The numbers that follow are not calculations or measurements: all are machine-learned estimates of what the specified method would give. Some random noise has been added.

Result for thallium (0001) in contact with cobalt monosilicide (001) across an interface containing 11.5 atoms of O per square nanometre (remark: not checked against measurements), estimated r2SCAN level, impurity-modified work of separation: about 1.0 J m-2.
Note on a Mo–Se defect pair (Mo(i)–Se(As)) in aluminum arsenide: pair binding energy for neutral defects (positive = bound) with estimated HSE06 is 0.2 eV.
What does estimated HSE06 give for the total binding energy (fully separated minus clustered, neutral charge states throughout) of a cluster of one B and three Ge substituted next to a vacancy in diamond cubic Si? about 2.0 eV.
For a system consisting of platinum (111) on tantalum(V) nitride (110) with Al at a dose of 1.2e15 cm^-2 between them (remark: not checked against measurements), the estimated r2SCAN film-substrate work of separation (including relaxation, with the impurity remaining on the surface where it is more stable) is 1.46 J m-2.
The segregation energy (minimum dopant energy over interface sites minus its energy within the semiconductor) for substitutional Bi at the interface between AlO1.29N0.14 and silicon (001) (remark: an idealized interface; a learned potential made the glass), according to estimated r2SCAN, is -0.29 eV.
As for tin (100) on dimolybdenum nitride (101) with 13.1 F atoms per square nanometre where the two meet (remark: this method has passed no lab check, and failed one on pairs that react), the relaxed interfacial work of separation with estimated r²SCAN+rVV10 comes out at 0.7 J m-2.
If estimated r2SCAN is used for the Mo_i defect at an interface site in the potassium/silicon (001) stack (remark: an idealized interface), the resulting interfacial dopant segregation energy is -0.6 eV.
At the estimated HSE06 level, the binding energy (positive if they attract) (between neutral defects) for Cr incorporated on the Si sublattice adjacent to As incorporated on the Si sublattice (Cr_Si–As_Si) in zinc-blende SiGe (modeled as an ordered alloy) is about 1.7 eV.
Note that the estimated r2SCAN segregation energy (energy change on moving the dopant from inside the semiconductor to its most stable interface site) for substitutional Ge on the Si site at the interface of silicon (111) with an overlayer of lanthanum monoselenide (remark: an idealized interface) is -0.2 eV.
Estimated segregation energy (dopant energy at the best interface site minus that inside the semiconductor) for an extra Pd atom between lattice sites at the interface that silicon (111) forms with zinc (hcp) (remark: an idealized interface) (estimated r2SCAN): about -1.9 eV.
[estimated r2SCAN] The segregation energy for the Cu interstitial in the interfacial region of zirconium disilicide/germanium (111) (remark: an idealized interface) is -1.41 eV.
